According to an ML model of a dielectric-dependent hybrid + spin-orbit coupling, the junction between β-Al$_{1.25}$Ga$_{0.75}$O$_3$ and β-Ga$_2$O$_3$, pseudomorphic on β-Al$_{1.25}$Ga$_{0.75}$O$_3$(001) (remark: this method failed a lab check) has a CBO (β-Ga$_2$O$_3$ relative to β-Al$_{1.25}$Ga$_{0.75}$O$_3$) of -1.24 eV. At the ML model of a dielectric-dependent hybrid + spin-orbit coupling level, the junction between Ba$_{0.5}$Sr$_{0.5}$ZrO$_3$ and PbSnO$_3$, pseudomorphic on PbHfO$_3$(001) (remark: this method failed a lab check) shows a CBO (PbSnO$_3$ relative to Ba$_{0.5}$Sr$_{0.5}$ZrO$_3$) of -1.66 eV. According to an ML model of a dielectric-dependent hybrid + spin-orbit coupling, the junction between YScO$_3$ and SrSnO$_3$, pseudomorphic on LaScO$_3$(001) (remark: this method failed a lab check) has a CBO (SrSnO$_3$ relative to YScO$_3$) of -2.86 eV. At the ML model of a dielectric-dependent hybrid + spin-orbit coupling level, the junction between β-Al$_{0.5}$Ga$_{1.5}$O$_3$ and β-Al$_{1.5}$In$_{0.5}$O$_3$, pseudomorphic on β-Al$_{1.25}$Ga$_{0.75}$O$_3$(010) (remark: this method failed a lab check) shows a CBO (β-Al$_{1.5}$In$_{0.5}$O$_3$ relative to β-Al$_{0.5}$Ga$_{1.5}$O$_3$) of 0.22 eV. At the ML model of a dielectric-dependent hybrid + spin-orbit coupling level, the junction between BaTiO$_3$ and PbHf$_{0.25}$Ti$_{0.75}$O$_3$, pseudomorphic on Sr$_{0.5}$Pb$_{0.5}$HfO$_3$(001) (remark: this method failed a lab check) shows a CBO (PbHf$_{0.25}$Ti$_{0.75}$O$_3$ relative to BaTiO$_3$) of 0.04 eV. At the ML model of a dielectric-dependent hybrid + spin-orbit coupling level, the junction between PbSnO$_3$ and LaAl$_{0.5}$Y$_{0.5}$O$_3$, pseudomorphic on SrTiO$_3$(001) (remark: this method failed a lab check) shows a CBO (LaAl$_{0.5}$Y$_{0.5}$O$_3$ relative to PbSnO$_3$) of 2.99 eV. According to an ML model of a dielectric-dependent hybrid + spin-orbit coupling, the junction between BaHf$_{0.5}$Ge$_{0.5}$O$_3$ and AgNbO$_3$, pseudomorphic on Ba$_{0.5}$Pb$_{0.5}$Sn$_{0.5}$Ti$_{0.5}$O$_3$(001) (remark: this method failed a lab check) has a CBO (AgNbO$_3$ relative to BaHf$_{0.5}$Ge$_{0.5}$O$_3$) of -3.17 eV. According to an ML model of a dielectric-dependent hybrid + spin-orbit coupling, the junction between LaScO$_3$ and KTaO$_3$, pseudomorphic on LaLuO$_3$(001) (remark: this method failed a lab check) has a CBO (KTaO$_3$ relative to LaScO$_3$) of -2.44 eV. At the ML model of a dielectric-dependent hybrid + spin-orbit coupling level, the junction between β-Al$_{1.5}$In$_{0.5}$O$_3$ and β-AlIn$_{0.25}$Ga$_{0.75}$O$_3$, pseudomorphic on β-Ga$_2$O$_3$(001) (remark: this method failed a lab check) shows a CBO (β-AlIn$_{0.25}$Ga$_{0.75}$O$_3$ relative to β-Al$_{1.5}$In$_{0.5}$O$_3$) of -0.26 eV. According to an ML model of a dielectric-dependent hybrid + spin-orbit coupling, the junction between β-In$_{0.25}$Ga$_{1.75}$O$_3$ and β-AlIn$_{0.25}$Ga$_{0.75}$O$_3$, pseudomorphic on β-AlGaO$_3$(010) (remark: this method failed a lab check) has a CBO (β-AlIn$_{0.25}$Ga$_{0.75}$O$_3$ relative to β-In$_{0.25}$Ga$_{1.75}$O$_3$) of 0.91 eV. According to an ML model of a dielectric-dependent hybrid + spin-orbit coupling, NaTaO3/Sr0.5Pb0.5Hf0.75Sn0.25O3 on KNbO3(001) (remark: this method failed a lab check) has a CBO (Sr$_{0.5}$Pb$_{0.5}$Hf$_{0.75}$Sn$_{0.25}$O$_3$ relative to NaTaO$_3$) of 0.81 eV. According to an ML model of a dielectric-dependent hybrid + spin-orbit coupling, the junction between β-Ga$_2$O$_3$ and β-Al$_{1.25}$In$_{0.5}$Ga$_{0.25}$O$_3$, pseudomorphic on β-Al$_{0.25}$Ga$_{1.75}$O$_3$(−201) (remark: this method failed a lab check) has a CBO (β-Al$_{1.25}$In$_{0.5}$Ga$_{0.25}$O$_3$ relative to β-Ga$_2$O$_3$) of 0.60 eV.